{"compound": "NiPd₂", "space_group": "P3̄m1, trigonal", "method": "ML-DFT-r2SCAN", "plasma frequency ωp [eV]": 6.39}
{"compound": "Y₅Pd₆Al", "space_group": "Immm, orthorhombic", "method": "ML-DFT-r2SCAN", "plasma frequency ωp [eV]": 4.20}
{"compound": "Pa₂Nb₄N₃ClO₇", "space_group": "C2/m, monoclinic", "method": "ML-DFT-r2SCAN", "plasma frequency ωp [eV]": 1.70}
{"compound": "Zr45Ti14InN8", "space_group": "P4/nmm", "method": "ML-DFT-r2SCAN", "plasma frequency ωp [eV]": 2.02}
{"compound": "Hf15Al3Rh4Au7", "space_group": "I4/mmm", "method": "ML-DFT-r2SCAN", "plasma frequency ωp [eV]": 2.57}
{"compound": "ordered Ta₂.₂₅Nb₀.₇₅Zn₃N", "space_group": "P2/c, monoclinic", "method": "ML-DFT-r2SCAN", "plasma frequency ωp [eV]": 2.49}
{"compound": "BTe3", "space_group": "Im-3m", "method": "ML-r²SCAN+rVV10, from the Fermi surface", "average plasma frequency [eV]": 7.27}
{"compound": "FePt3Zn16Al4", "space_group": "P-43m", "method": "ML-DFT-r2SCAN", "ħω_p (r²SCAN) [eV]": 2.93}
{"compound": "Hf5Bi6", "space_group": "R-3m", "method": "ML-r²SCAN, from the Fermi surface", "average plasma frequency [eV]": 2.99}
{"compound": "ScCuSn₅", "space_group": "P4/mmm, tetragonal", "method": "ML-DFT-r2SCAN", "plasma frequency ωp [eV]": 5.59}
{"compound": "Si₂YPd", "space_group": "Fm3̄m, cubic", "method": "ML-DFT-r2SCAN", "plasma frequency ωp [eV]": 4.64}
{"compound": "Ca₂Pt₃CuGe₄", "space_group": "P4̄m2, tetragonal", "method": "ML-DFT-r2SCAN", "plasma frequency ωp [eV]": 5.01}
{"compound": "BiTi₄N₂Tl", "space_group": "P6̄m2, hexagonal", "method": "ML-DFT-r2SCAN", "plasma frequency ωp [eV]": 4.06}
{"compound": "Ca3Ru2Ge4", "space_group": "C2/m", "method": "ML-DFT-r2SCAN", "plasma frequency ωp [eV]": 2.70}
{"compound": "ScCu₇Sb₂", "space_group": "I4/mmm, tetragonal", "method": "ML-DFT-r2SCAN", "plasma frequency ωp [eV]": 4.35}
{"compound": "LiSc₃Ru₂", "space_group": "P4/mmm, tetragonal", "method": "ML-DFT-r2SCAN", "plasma frequency ωp [eV]": 4.14}
{"compound": "Au₂PdSn", "space_group": "I4̄m2, tetragonal", "method": "ML-DFT-r2SCAN", "plasma frequency ωp [eV]": 6.72}
{"compound": "Sr₂Pt₂Ge", "space_group": "Fdd2, orthorhombic", "method": "ML-DFT-r2SCAN", "plasma frequency ωp [eV]": 1.90}
{"compound": "V2Ni9As", "space_group": "P4/mmm", "method": "ML-DFT-r2SCAN", "plasma frequency ωp [eV]": 2.35}
{"compound": "SrZr4ScIn7Cu2", "space_group": "P3m1", "method": "ML-DFT-r2SCAN", "plasma frequency ωp [eV]": 2.38}
{"compound": "ZnAl₈Sb₂", "space_group": "Immm, orthorhombic", "method": "ML-DFT-r2SCAN", "plasma frequency ωp [eV]": 6.75}
{"compound": "V4InTe3", "space_group": "P63/mmc", "method": "ML-DFT-r2SCAN", "plasma frequency ωp [eV]": 1.33}
{"compound": "CoNiZn₄", "space_group": "Cmmm, orthorhombic", "method": "ML-r²SCAN, from the Fermi surface", "average plasma frequency [eV]": 4.38}
{"compound": "CrCoNiGa", "space_group": "F4̄3m, cubic", "method": "ML-DFT-r2SCAN", "plasma frequency ωp [eV]": 2.63}
{"compound": "Ca2Pt2O7", "space_group": "Fd-3m", "method": "ML-DFT-r2SCAN", "plasma frequency ωp [eV]": 1.45}
{"compound": "Bi₂VO₄", "space_group": "P2₁/c, monoclinic", "method": "ML-r²SCAN+U", "plasma frequency ωp [eV]": 2.00}
{"compound": "Ba3Sr5Ca2Zn10", "space_group": "P-3m1", "method": "ML-DFT-r2SCAN", "plasma frequency ωp [eV]": 3.35}
{"compound": "Sr₂Ag₇In", "space_group": "P1, triclinic", "method": "ML-DFT-r2SCAN", "plasma frequency ωp [eV]": 4.06}
{"compound": "CuNb2Ir3", "space_group": "P4/mmm", "method": "ML-DFT-r2SCAN", "plasma frequency ωp [eV]": 6.45}
{"compound": "Pt₈Zn₆Te", "space_group": "P4/mmm, tetragonal", "method": "ML-DFT-r2SCAN", "plasma frequency ωp [eV]": 4.89}
{"compound": "ScTi₅Zn₆", "space_group": "C2/m, monoclinic", "method": "ML-DFT-r2SCAN", "ħω_p (r²SCAN) [eV]": 2.20}
{"compound": "CrZn₂Rh", "space_group": "Pmmn, orthorhombic", "method": "ML-DFT-r2SCAN", "plasma frequency ωp [eV]": 3.33}